Machine-learning estimates:

Q: What does ML-HSE06+SOC give for the junction between In0.625Al0.375As0.5625P0.4375 and AlAsP (P content 18.75%) grown on GaAs(110) (remark: this method failed a lab check)?
A: The valence band offset E_v(first layer) − E_v(second layer) is 0.45 eV.

Q: What does ML-HSE06+SOC give for the junction between Cd0.4375Mg0.5625S0.4375Te0.5625 and CdSSe (Se content 43.75%) grown on ZnTe(001) (remark: this method failed a lab check)?
A: The valence band offset E_v(first layer) − E_v(second layer) is 0.48 eV.

Q: What does ML-HSE06+SOC give for the junction between In0.375Ga0.625As0.8125Sb0.1875 and GaP grown on Si0.25Ge0.75(001) (remark: this method failed a lab check)?
A: The valence band offset E_v(first layer) − E_v(second layer) is 0.77 eV.

Task: estimate the ML-HSE06+SOC result for the junction between ZnSTe (Te content 37.5%) and Al0.8125Ga0.1875P0.25Sb0.75 grown on GaSb(001) (remark: this method failed a lab check).
Answer: valence band offset E_v(first layer) − E_v(second layer) -0.50 eV

Task: estimate the ML-HSE06+SOC result for the junction between InAsP (P content 56.25%) and AlSb grown on Al0.0625Ga0.9375Sb(001) (remark: this method failed a lab check).
Answer: valence band offset E_v(first layer) − E_v(second layer) -0.32 eV

Task: estimate the ML-HSE06+SOC result for In0.3125Al0.6875As0.1875P0.8125/In0.125Al0.875P on GaAs(001) (remark: this method failed a lab check).
Answer: valence band offset E_v(first layer) − E_v(second layer) 0.13 eV

Q: What does ML-HSE06+SOC give for the junction between InGaAs (In content 93.75%) and In0.25Al0.75As0.875Sb0.125 grown on Si(001) (remark: this method failed a lab check)?
A: The valence band offset E_v(first layer) − E_v(second layer) is 0.35 eV.

Q: What does ML-HSE06+SOC give for the junction between Si0.4375Ge0.5Sn0.0625 and SiGe (Ge content 21.875%) grown on Si0.5Ge0.5(001) (remark: this method failed a lab check)?
A: The valence band offset E_v(first layer) − E_v(second layer) is 0.38 eV.

Q: What does ML-HSE06+SOC give for the junction between GeSn (Sn content 6.25%) and SiGe (Ge content 18.75%) grown on Ge(001) (remark: this method failed a lab check)?
A: The valence band offset E_v(first layer) − E_v(second layer) is 0.57 eV.

Q: What does ML-HSE06+SOC give for the junction between HgCdS (Hg content 25%) and In0.25Al0.75As0.875P0.125 grown on InP(001) (remark: this method failed a lab check)?
A: The valence band offset E_v(first layer) − E_v(second layer) is -0.85 eV.

Q: What does ML-HSE06+SOC give for the junction between Si and InAlP (In content 25%) grown on Si0.3125Ge0.6875(001) (remark: this method failed a lab check)?
A: The valence band offset E_v(first layer) − E_v(second layer) is 0.62 eV.

Task: estimate the ML-HSE06+SOC result for the junction between In0.1875Al0.125Ga0.6875As and AlGaP (Al content 25%) grown on InP(001) (remark: this method failed a lab check).
Answer: valence band offset E_v(first layer) − E_v(second layer) 0.21 eV

Task: estimate the ML-HSE06+SOC result for the junction between In0.125Al0.5Ga0.375As and In0.9375Ga0.0625As0.1875P0.8125 grown on InP(001) (remark: this method failed a lab check).
Answer: valence band offset E_v(first layer) − E_v(second layer) 0.20 eV

Q: What does ML-HSE06+SOC give for In0.625Al0.375P/In0.4375Al0.5625As0.1875P0.8125 on InP(001) (remark: this method failed a lab check)?
A: The valence band offset E_v(first layer) − E_v(second layer) is -0.03 eV.

Q: What does ML-HSE06+SOC give for the junction between CdMgTe (Cd content 62.5%) and CdTe grown on CdS0.1875Te0.8125(001) (remark: this method failed a lab check)?
A: The valence band offset E_v(first layer) − E_v(second layer) is -0.26 eV.

Task: estimate the ML-HSE06+SOC result for In0.375Ga0.625As0.5625Sb0.4375/GaAs0.5Sb0.5 on InAs(001) (remark: this method failed a lab check).
Answer: valence band offset E_v(first layer) − E_v(second layer) -0.09 eV

Task: estimate the ML-HSE06+SOC result for Hg0.3125Zn0.375Cd0.3125Se/AlAs0.4375Sb0.5625 on InP(001) (remark: this method failed a lab check).
Answer: valence band offset E_v(first layer) − E_v(second layer) -0.69 eV

Q: What does ML-HSE06+SOC give for In0.4375Ga0.5625As0.6875Sb0.3125/Al0.9375Ga0.0625As0.5Sb0.5 on GaSb(001) (remark: this method failed a lab check)?
A: The valence band offset E_v(first layer) − E_v(second layer) is 0.31 eV.

Q: What does ML-HSE06+SOC give for the junction between GaAsP (P content 18.75%) and In0.375Al0.25Ga0.375P grown on Al0.5625Ga0.4375P(001) (remark: this method failed a lab check)?
A: The valence band offset E_v(first layer) − E_v(second layer) is 0.58 eV.

Task: estimate the ML-HSE06+SOC result for In0.4375Al0.125Ga0.4375P/MgSe0.4375Te0.5625 on AlAs0.8125P0.1875(001) (remark: this method failed a lab check).
Answer: valence band offset E_v(first layer) − E_v(second layer) 0.00 eV

Task: estimate the ML-HSE06+SOC result for the junction between GaSb and In0.0625Ga0.9375As0.3125Sb0.6875 grown on In0.8125Al0.1875As(001) (remark: this method failed a lab check).
Answer: valence band offset E_v(first layer) − E_v(second layer) 0.19 eV

Task: estimate the ML-HSE06+SOC result for the junction between InAlAs (In content 75%) and InAlSb (In content 56.25%) grown on InAs(001) (remark: this method failed a lab check).
Answer: valence band offset E_v(first layer) − E_v(second layer) -0.69 eV

Task: estimate the ML-HSE06+SOC result for the junction between InAlP (In content 18.75%) and Al0.0625Ga0.9375As0.6875P0.125Sb0.1875 grown on GaAs(110) (remark: this method failed a lab check).
Answer: valence band offset E_v(first layer) − E_v(second layer) -1.09 eV

Task: estimate the ML-HSE06+SOC result for the junction between InGaAs (In content 43.75%) and GaAsP (P content 12.5%) grown on GaAs(001) (remark: this method failed a lab check).
Answer: valence band offset E_v(first layer) − E_v(second layer) 0.21 eV

Q: What does ML-HSE06+SOC give for the junction between Ge and In0.125Al0.6875Ga0.1875P grown on GaAs(001) (remark: this method failed a lab check)?
A: The valence band offset E_v(first layer) − E_v(second layer) is 1.35 eV.

Q: What does ML-HSE06+SOC give for the junction between GaAsP (P content 6.25%) and InAlP (In content 68.75%) grown on In0.125Ga0.875As(001) (remark: this method failed a lab check)?
A: The valence band offset E_v(first layer) − E_v(second layer) is 0.60 eV.

Q: What does ML-HSE06+SOC give for the junction between In0.5625Al0.4375As0.875Sb0.125 and Al0.5Ga0.5As0.1875Sb0.8125 grown on GaSb(001) (remark: this method failed a lab check)?
A: The valence band offset E_v(first layer) − E_v(second layer) is -0.32 eV.

Task: estimate the ML-HSE06+SOC result for the junction between In0.0625Al0.6875Ga0.25Sb and InGaAs (In content 68.75%) grown on GaSb(001) (remark: this method failed a lab check).
Answer: valence band offset E_v(first layer) − E_v(second layer) 0.23 eV

Q: What does ML-HSE06+SOC give for the junction between InAlP (In content 75%) and Al0.125Ga0.875As0.1875Sb0.8125 grown on CdS0.8125Te0.1875(001) (remark: this method failed a lab check)?
A: The valence band offset E_v(first layer) − E_v(second layer) is -1.00 eV.

Task: estimate the ML-HSE06+SOC result for the junction between ZnCdSe (Zn content 18.75%) and In0.6875Ga0.3125As0.625Sb0.375 grown on GaSb(001) (remark: this method failed a lab check).
Answer: valence band offset E_v(first layer) − E_v(second layer) -1.09 eV

Task: estimate the ML-HSE06+SOC result for the junction between Hg0.125Mg0.875Se0.0625Te0.9375 and ZnCdTe (Zn content 50%) grown on CdTe(001) (remark: this method failed a lab check).
Answer: valence band offset E_v(first layer) − E_v(second layer) -0.59 eV

Task: estimate the ML-HSE06+SOC result for In0.125Al0.4375Ga0.4375N/Al0.5Ga0.5N on GaN(0001) (remark: this method failed a lab check).
Answer: valence band offset E_v(first layer) − E_v(second layer) 0.18 eV